Output of a DFT surrogate for materials that may not exist:

With ML-r²SCAN, we obtain for Sc6SiAs2Se3 (space group C2/m) a largest principal value of ωp of 4.2 eV.
With ML-HSE06+SOC, we obtain for the In₀.₃₇₅Al₀.₄₃₇₅Ga₀.₁₈₇₅As/Al₀.₁₂₅Ga₀.₈₇₅As₀.₅₆₂₅Sb₀.₄₃₇₅ heterojunction, coherently strained to (001)-oriented InAs a predicted band gap Eg of In₀.₃₇₅Al₀.₄₃₇₅Ga₀.₁₈₇₅As of 0.8 eV.